Machine-learning estimates, not calculations

Compound, Space group, System, Method, Result
diamond cubic Si, Fd-3m, Ag on Si's site next to Zn on Si's site, ML-estimated hybrid DFT (HSE06), "association energy (Ag_Si⁰ + Zn_Si⁰ -> (Ag_Si-Zn_Si)⁰, energy cost of separating the pair) 1.8 eV"
zinc(II) oxide, -, substitutional Al on the Zn site neighboring substitutional Ni on the Zn site, estimated hybrid DFT (HSE06), "association energy (Al_Zn⁺ + Ni_Zn⁰ -> (Al_Zn-Ni_Zn)⁺, energy cost of separating the pair) -0.06 eV"
α-quartz silicon dioxide, "P3₂21, no. 154", substitutional Hf on the Si site neighboring N in an interstitial position, ML-hybrid DFT (HSE06), "association energy (Hf_Si⁰ + Nᵢ⁻ -> (Hf_Si-Nᵢ)⁻, energy cost of separating the pair) 0.61 eV"
C, Fd-3m, S on C's site next to interstitial F, ML-hybrid DFT (HSE06), "association energy (EF at midgap, energy cost of separating the pair) 2.56 eV"
bixbyite indium sesquioxide, "Ia3̄, no. 206", substitutional C on the O site neighboring Fe in an interstitial position, surrogate hybrid DFT (HSE06), "association energy (EF at the CBM, energy cost of separating the pair) 1.06 eV"
monoclinic hafnium dioxide, -, substitutional W on the Hf site neighboring Li in an interstitial position, ML-predicted hybrid DFT (HSE06), "association energy (W_Hf²⁺ + Liᵢ⁺ -> (W_Hf-Liᵢ)³⁺, energy cost of separating the pair) -0.2 eV"
gallium(III) nitride, -, substitutional Mo on the Ga site neighboring interstitial Ga, surrogate hybrid DFT (HSE06), "association energy (neutral pair from neutral constituents, energy cost of separating the pair) 1.96 eV"
zinc-blende AlAs, F-43m, Ge on Al's site next to interstitial F, ML-predicted hybrid DFT (HSE06), "association energy (Ge_Al⁺ + Fᵢ⁻ -> (Ge_Al-Fᵢ)⁰, energy cost of separating the pair) 0.46 eV"
zinc-blende GaSb, F-43m, Mo on Ga's site next to Re on Ga's site, ML-predicted hybrid DFT (HSE06), "association energy (neutral pair from neutral constituents, energy cost of separating the pair) 0.25 eV"
baddeleyite (zirconium oxide), -, substitutional Mo on the Zr site neighboring substitutional W on the Zr site, ML-hybrid DFT (HSE06), "association energy (Mo_Zr⁺ + W_Zr²⁺ -> (Mo_Zr-W_Zr)³⁺, energy cost of separating the pair) -0.16 eV"
gallium(III) arsenide, -, substitutional Re on the Ga site neighboring substitutional Zn on the Ga site, estimated hybrid DFT (HSE06), "association energy (neutral pair from neutral constituents, energy cost of separating the pair) 0.98 eV"
c-boron nitride, -, substitutional Sc on the B site neighboring substitutional Ti on the B site, estimated hybrid DFT (HSE06), "association energy (EF at the CBM, energy cost of separating the pair) 0.66 eV"